# Approximate values from a learned model for materials that may not exist (not simulated directly)

rutile-type SnO2 (100)/Ga (010) interface by ML-r²SCAN+rVV10 (remark: this method failed a lab check) => interfacial cleavage energy 1.59 J/m^2
Sr3SiO (001) with a ZrSi2 (010) overlayer, coincidence cell 2 by ML-r²SCAN+rVV10 with HSE06 band edges (remark: this method failed a lab check) => Schottky barrier to the conduction band 0.81 eV
Mg7Zn8AlOF31 (Cm), (021) surface by ML-r²SCAN+rVV10 => specific surface energy 0.82 J/m^2
Ca4As2O (001) with an Au (110) overlayer, coincidence cell 2 by ML-r²SCAN+rVV10 with HSE06 band edges (remark: this method failed a lab check) => Schottky barrier to the conduction band 0.86 eV
Ru(0001) on ZrSi(111) (FeB structure) by ML-r²SCAN+rVV10 (remark: this method failed a lab check) => interfacial cleavage energy 4.32 J/m^2
ZrO2 with a BeSr metal gate by ML-r²SCAN (remark: a learned potential made the glass; this method failed a lab check) => gate electrode EWF 3.54 eV
La-doped SiO2 glass (2 cation % La) by ML-r²SCAN with HSE06's shift (remark: a learned potential made the glass; this method failed a lab check) => estimated optical band gap (Tauc) 7.44 eV
Al5BiP4 (Pc) by ML-r²SCAN => directionally averaged lattice thermal conductivity κl at 300 K for a monoisotopic composition (Peierls–Boltzmann equation, r2SCAN) 20.5 W/mK
aluminum oxide (AlO) (P41212), (100) surface, from the bulk band edges by ML-HSE => E_vac − E_VBM 6.23 eV
AlGaN2 (10-10) contacted by ZrRu2 by ML-r²SCAN with HSE06 band edges (remark: this method failed a lab check) => Schottky barrier to the conduction band 1.85 eV
strontium tin germanide (Sr2Sn7Ge) (P-4m2) by ML-r²SCAN => formation energy -0.25 eV/atom
amorphous Hf58Ga42 oxide by ML-r²SCAN+rVV10 (remark: a learned potential made the glass) => per-atom formation energy -3.06 eV/atom
scandium phosphide (ScP5) (P21/m) by ML-r²SCAN, over all directions => conduction-band effective mass 0.47 m_e
GaAlSeS (P63mc) by ML-r²SCAN and r²SCAN+rVV10 => static dielectric constant κ 8.0
barium indium oxide (BaIn2O4) (P21/m), F-on-O substitution, defect formation energy minimized over growth conditions by ML-r²SCAN with HSE06 band edges (remark: further charges may be stable) => energy of defect formation with the Fermi level at the gap centre -0.27 eV
Tl2TeS (P4/mbm), (310) surface by ML-r²SCAN+rVV10 => specific surface energy 0.35 J/m^2
amorphous W60Al40 oxide by ML-r²SCAN with HSE06's shift (remark: a learned potential made the glass; this method failed a lab check) => estimated optical band gap (Tauc) 4.27 eV
Al24.7Sc10.2Si4.3O60.9 glass by ML-r²SCAN (remark: a learned potential made the glass) => estimated band gap including tail states 4.24 eV
Mo(SO3)2 (P21/c) by ML-HSE06, on the structure from r²SCAN+rVV10 => ε∞ (HSE06) 3.81
YNiAsO (P4/nmm) by ML-r²SCAN (remark: without LO-TO splitting) => maximum zone-center phonon frequency (no LO-TO splitting) 466 cm^-1
stack with a mixed oxide of terbium (75%) and calcium (25%) between amorphous SiO2 and amorphous HfO2 by ML-r²SCAN (remark: a learned potential made the glass; this method failed a lab check; the HfO2 is largely crystalline) => threshold voltage shift ΔVth -0.559 V
low-temperature Ru2Ge3, Sb-on-Ge substitution by ML-HSE (remark: further charges may be stable) => (+/0) thermodynamic transition level above the valence band edge 0.85 eV
solid solution of scandium in aluminum at a temperature of 750 K by ML-r²SCAN => Gibbs free energy of grain boundary segregation -0.36 eV
andalusite (Al2SiO5), P-on-Si substitution, defect formation energy minimized over growth conditions by ML-r²SCAN with HSE06 band edges (remark: further charges may be stable) => energy of defect formation with the Fermi level at the gap centre 0.08 eV
Se6H6NaNO4 (P21/c) by ML-r²SCAN+rVV10 => estimated band gap Eg 2.05 eV
KNaZnP2O7 (P21/c), (001) surface, from the bulk band edges by ML-r²SCAN => E_vac − E_VBM 6.76 eV
C10H23NOZn (P-1) by ML-r²SCAN+rVV10 => effective hole mass 9.4 m_e
BaCr2Te4 (Pmmn) by ML-r²SCAN, quasi-harmonic to first order => r2SCAN-calculated average linear thermal expansivity at T = 300 K 13.7 ppm/°C
β-Al0.25In0.25Ga1.5O3/β-Al1.25In0.5Ga0.25O3 interface, pseudomorphic on β-Al0.5In0.5GaO3(010) by an ML model of a dielectric-dependent hybrid with spin–orbit coupling (remark: this method failed a lab check) => valence-band offset (first layer minus the second layer) 0.19 eV
Tl4Zn2AsHO7 (Ibam) by ML-r²SCAN, quasi-harmonic to first order => r2SCAN-calculated average linear thermal expansivity at T = 300 K 16.5 ppm/°C
indium gallium silicide (InGaSi2) (P4/mmm) by ML-r²SCAN => G-modulus 16.0 GPa
Ba6Cr2SnSe7S3 (R-3c) by ML-HSE => estimated band gap Eg 0.79 eV